* Sn5Te2SeS2 [P21/c], (102) surface: ML-r2SCAN meta-GGA work function φ 4.3 eV
* ZnSe/In₀.₁₈₇₅Ga₀.₈₁₂₅As₀.₈₇₅P₀.₁₂₅ heterostructure, coherently strained to (001)-oriented Zn₀.₄₃₇₅Cd₀.₅₆₂₅S: ML-HSE06 with spin–orbit coupling (remark: this method failed a lab check) conduction band offset of In₀.₁₈₇₅Ga₀.₈₁₂₅As₀.₈₇₅P₀.₁₂₅ with respect to ZnSe -0.2 eV
* Ag₂CdTiTe₃S [Cm]: ML-QSGW predicted electronic band gap 1.6 eV
* Be3Mn(SeO3)4 [P2/c]: ML-r2SCAN+U predicted electronic band gap 3.3 eV
* Y2InAsO7 [Imma]: ML-r2SCAN meta-GGA static k value 19
* Cs₂NaCdB₆H₁₀ [Fm3̄]: ML-HSE06 hybrid DFT electronic contribution to the dielectric constant 2.8
* MgBe₃O₄ [P4̄3m], N on the O site: ML-r2SCAN with HSE06 band edges (remark: further charges may be stable) acceptor ionization energy (0/-) 3.0 eV
* Sc₆Ni₂Ru [I4/mcm]: ML-r2SCAN meta-GGA plasma frequency 1.9 eV
* AuBSe2 [I-42d]: ML-HSE06, on the structure from r2SCAN+rVV10 electronic contribution to the relative permittivity at the HSE06 level 10
* Ta8MnCo4SnTe24 [P2/m]: ML-r2SCAN+rVV10 predicted electronic band gap 0.0 eV
* a-Si₀.₄₉Y₀.₃Al₀.₂₁O₁.₂₆₉N₀.₃₁₇: ML-r2SCAN+rVV10 (remark: a learned potential made the glass) Young's modulus 116 GPa
* Sr2La2Bi3 [I213]: ML-r2SCAN+rVV10 bulk elastic modulus 40 GPa
* MgZn₅O₆ [C2/m]: ML-DD-r2SCANH with spin-orbit coupling predicted electronic band gap 4.2 eV
* AuGa₂ on AlGaN₂ (101̄0): ML-r2SCAN meta-GGA interfacial energy γ 1.4 J m-2
* Y2Cu [R-3m]: ML-r2SCAN meta-GGA predicted electronic band gap 0.0 eV
* C₂H₃S [Cmc2₁]: ML-r2SCAN+rVV10 (remark: without LO-TO splitting) highest Γ-point phonon frequency 3142 cm-1
* amorphous As20Si14S66: ML-HSE06 hybrid DFT (remark: a learned potential made the glass) predicted Eg (without band tails) 3.2 eV
* a-As₄₃Ge₂₀Te₃₇: ML-r2SCAN with HSE06's shift (remark: a learned potential made the glass; this method failed a lab check) predicted Tauc optical gap 0.7 eV
* LaPt₂AsP [P4/nmm]: ML-r2SCAN meta-GGA plasma frequency 3.8 eV
* amorphous 36.2Ga₂O₃-42.5SnO₂-21.3In₂O₃ (mol%): ML-r2SCAN+rVV10 (remark: a learned potential made the glass) Young's modulus 120 GPa
* In0.875Ga0.125P0.6875Sb0.3125/InAs0.9375Sb0.0625 on Al0.0625Ga0.9375Sb(001): ML-HSE06 with spin–orbit coupling (remark: this method failed a lab check) conduction band offset of InAs₀.₉₃₇₅Sb₀.₀₆₂₅ with respect to In₀.₈₇₅Ga₀.₁₂₅P₀.₆₈₇₅Sb₀.₃₁₂₅ -0.4 eV
* La₃Nb₃Te₄Se₂ [P4/mmm]: ML-r2SCAN+rVV10 rigidity modulus 36 GPa
* a-Al₂O₃/W₃Cu interface: ML-r2SCAN meta-GGA (remark: a learned potential made the glass) work of adhesion Wad for rigid separation 1.9 J m-2
* Ti₂Ac₄O₉ [P3̄c1]: ML-r2SCAN+U and HSE06 electronic contribution to the dielectric constant 4.5